Machine-learning estimates for real and hypothetical materials (not simulated directly)

ML-r2SCAN+rVV10 with HSE06 band edges gives AlGaN₂(100) [wurtzite (11-20)]/PbS(100), lattice match 3 a valence band offset ΔEv (positive if lower in PbS) of -1.68 eV.

ML-r2SCAN+rVV10 with HSE06 band edges predicts that SrNb₂O₆(010)/SrAl₄O₇(110) has a valence band offset ΔEv (positive if lower in SrAl₄O₇) of -0.44 eV.

ML-r2SCAN+rVV10 with HSE06 band edges predicts that hexagonal GaN(11-20)/InP(110) has a valence band offset ΔEv (positive if lower in InP) of -1.08 eV.

ML-r2SCAN+rVV10 with HSE06 band edges predicts that SiC(110) [F-43m]/LiI(100) has a valence band offset ΔEv (positive if lower in LiI) of 0.46 eV.

ML-r2SCAN+rVV10 with HSE06 band edges predicts that K₂SiF₆(110)/cubic GeTe(110) has a valence band offset ΔEv (positive if lower in GeTe) of -6.08 eV.

ML-r2SCAN+rVV10 with HSE06 band edges gives TmN(100)/CaMg₂N₂(0001) (remark: 4f levels left out) a valence band offset ΔEv (positive if lower in CaMg₂N₂) of 0.20 eV.

ML-r2SCAN+rVV10 with HSE06 band edges predicts that I4/mmm Nd2O2Te(101) on Pnma TlAgTe(001), fit 2 (remark: 4f levels left out) has a valence band offset ΔEv (positive if lower in TlAgTe) of -0.19 eV.

ML-r2SCAN+rVV10 with HSE06 band edges predicts that rhombohedral MoS₂(0001)/BaNiO₃(10-10) has a valence band offset ΔEv (positive if lower in BaNiO₃) of 0.38 eV.

ML-r2SCAN+rVV10 with HSE06 band edges gives La₂O₂Te(102)/Ge(100), lattice match 2 a valence band offset ΔEv (positive if lower in Ge) of -1.09 eV.

ML-r2SCAN+rVV10 with HSE06 band edges gives Ga₄GeO₈(001)/Cu₂O(110) a valence band offset ΔEv (positive if lower in Cu₂O) of -2.94 eV.

ML-r2SCAN+rVV10 with HSE06 band edges gives AcCl₃(10-10)/RbTmO₂(0001) (remark: 4f levels left out) a valence band offset ΔEv (positive if lower in RbTmO₂) of -4.84 eV.

ML-r2SCAN+rVV10 with HSE06 band edges gives GaP(110)/tetragonal GeO₂(110) a valence band offset ΔEv (positive if lower in GeO₂) of 2.44 eV.

ML-r2SCAN+rVV10 with HSE06 band edges gives NaF(100)/CdZnTe₂(112) [zincblende (110)] a valence band offset ΔEv (positive if lower in CdZnTe₂) of -4.27 eV.

ML-r2SCAN+rVV10 with HSE06 band edges gives rhombohedral Al₂O₃(01-12)/cubic ZnS(111)A a valence band offset ΔEv (positive if lower in ZnS) of -2.33 eV.

ML-r2SCAN+rVV10 with HSE06 band edges predicts that AlInP₂(100) [zincblende (110)]/LaScO₃(001) has a valence band offset ΔEv (positive if lower in LaScO₃) of 2.65 eV.

ML-r2SCAN+rVV10 with HSE06 band edges gives Zn₂SnO₄(001) [spinel (100)]/GaGeTe(0001) a valence band offset ΔEv (positive if lower in GaGeTe) of -1.64 eV.